Surrogate-model predictions

TaO2(110) on top of Pt2B(0001) by surrogate r2SCAN+rVV10 => work of separation W_sep 2.02 J/m2
FePt(100) on top of hexagonal YSi2(10-11) by surrogate r2SCAN+rVV10 => work of separation W_sep 3.64 J/m2
SrPd2(110) on top of SrTl(100) by surrogate r2SCAN+rVV10 => work of separation W_sep 2.26 J/m2
Sc(0001) on C(0001) (graphite structure) by surrogate r2SCAN+rVV10 (remark: this method failed its lab check) => work of separation W_sep 1.13 J/m2
I-42m Cu2HgSiTe4(001) on Pnma MoO3(100) by surrogate r2SCAN+rVV10 => work of separation W_sep 0.37 J/m2
SrPd2(111) on top of BaNiO3(10-10) by surrogate r2SCAN+rVV10 (remark: this method failed a lab check: work of separation) => work of separation W_sep 2.03 J/m2
Pd(100) on top of HfSe2(0001) by surrogate r2SCAN+rVV10 (remark: this method failed a lab check: work of separation) => work of separation W_sep 1.27 J/m2
Os(0001) on top of ZrGeTe4(010) by surrogate r2SCAN+rVV10 (remark: this method failed a lab check: work of separation) => work of separation W_sep 1.26 J/m2
LiPd(10-10) on top of Zr3O(10-11) by surrogate r2SCAN+rVV10 => work of separation W_sep 3.14 J/m2
HfTe2(0001) on top of Ta5Si3(110) by surrogate r2SCAN+rVV10 => work of separation W_sep 1.56 J/m2
Nb3Sn(100) on top of Mg(0001) by surrogate r2SCAN+rVV10 => work of separation W_sep 2.06 J/m2
TiIr3(110) on top of Au(100) by surrogate r2SCAN+rVV10 => work of separation W_sep 3.6 J/m2
Al(110) on top of GeAsSe(001) by surrogate r2SCAN+rVV10 (remark: this method failed a lab check: work of separation) => work of separation W_sep 0.51 J/m2
Fm-3m Pt(100) on I-42m Cu2HgSiTe4(001) by surrogate r2SCAN+rVV10 (remark: this method failed a lab check: work of separation) => work of separation W_sep 2.44 J/m2
ZrSi2(001) on top of NbTe2(10-1) by surrogate r2SCAN+rVV10 => work of separation W_sep 1.16 J/m2
NiGe(101) on top of Ca3SiO(110) by surrogate r2SCAN+rVV10 (remark: this method failed a lab check: work of separation) => work of separation W_sep 1.8 J/m2